Neither calculated nor measured, every value below is a machine-learned model's estimate of what the named method would find. Some random noise has been added.

At the ML-DFT-HSE06 level, the binding energy (positive if they attract) (between neutral defects) for an As–Zn defect pair (As_Ge–Zn_Ge) in Ge is 1.5 eV.
In this work, the incremental binding energy (separate cluster and interstitial minus the combined complex, all neutral) for the defect in diamond cubic Si (Fd-3m, no. 227) made by adding an interstitial fluorine atom to a dopant-vacancy complex of composition Sb2V at the ML-DFT-HSE06 level is about 2.5 eV.
For the E_bind for neutral pair from neutral constituents (positive if bound) for the Na–Pd complex (Na_Ge–Pd_Ge) in diamond-cubic germanium, the ML-DFT-HSE06 value is 1.73 eV.
The predicted pairing energy for neutral defects (energy released on pairing) for P on Ge's site next to Pd on Si's site in zinc-blende SiGe (F-43m, an ordered alloy), using ML-DFT-HSE06, is 1.90 eV.
The table lists the ML-DFT-HSE06 binding energy (positive if they attract) (between neutral defects) for the complex formed by a substitutional nickel dopant and the iron interstitial in elemental silicon-I as about 1.99 eV.
In the case of a defect pair of tungsten at a substitutional site and niobium in an interstitial position (W_Ge–Nbᵢ) in α-Ge, the pairing energy for neutral defects (isolated defects minus complex) from ML-DFT-HSE06 is 2.3 eV.
The value we adopt for the ML-DFT-HSE06 pairing energy (positive = bound) for neutral pair from neutral constituents of the Na-H pair (Na_i–H_Si) in Si is 2.4 eV.
The value we adopt for the ML-DFT-HSE06 stepwise interstitial binding energy of the S_i defect bound to a complex of one vacancy and two N on adjoining lattice sites in α-germanium (remark: all defects neutral) is 4.2 eV.
The ML-DFT-HSE06 prediction for the total binding energy (neutral cluster relative to all its separate neutral parts, positive if bound) of a cluster of one Mg and three Sn substituted next to a vacancy in diamond-cubic Ge (Fd-3m) is 3.20 eV.
Checked the ML-DFT-HSE06 pairing energy (energy released on pairing) for neutral defects for Cu on Ge's site next to Nb on Ge's site in diamond-cubic Ge (Fd-3m) and got 1.38 eV.
System: the vacancy-dopant cluster Be2V in diamond-cubic Ge (Fd-3m); functional: ML-DFT-HSE06; total binding energy (energy released on assembling the neutral cluster from isolated neutral defects): 1.5 eV.
The ML-DFT-HSE06 data give the total cluster binding energy for the vacancy-dopant cluster Te3AlV in Si (remark: all defects neutral) as 9.2 eV.
The ML-DFT-HSE06 result for the neutral-interstitial binding energy of the Au_i defect trapped by the vacancy-dopant cluster Zn3V in Si-I is 3.9 eV.
Entry for a Li substitutional complexed with the Li interstitial in Ge: ML-DFT-HSE06 complex binding energy for neutral pair from neutral constituents (positive if bound) = 1.70 eV.
Turning to H on Ge's site next to Te on Ge's site in diamond-cubic Ge (Fd-3m), the ML-DFT-HSE06 binding energy Eb (neutral pair from neutral constituents, > 0 is attractive) amounts to about 2.1 eV.
The ML-DFT-HSE06 value of the trapping energy (energy released when the neutral cluster binds one more neutral interstitial) for the defect in α-Ge made by adding the nickel interstitial to the P2V complex is 3.5 eV.
What does ML-DFT-HSE06 give for the pairing energy (energy released on pairing) for neutral defects of Au at the Ge position complexed with interstitial Zr (Au_Ge–Zr_i) in zinc-blende Si0.5Ge0.5 (compositionally ordered alloy)? 1.8 eV.
What does ML-DFT-HSE06 give for the interstitial trapping energy of the Mg2V complex in α-Ge after capturing an interstitial hydrogen atom (remark: all defects neutral)? 2.0 eV.
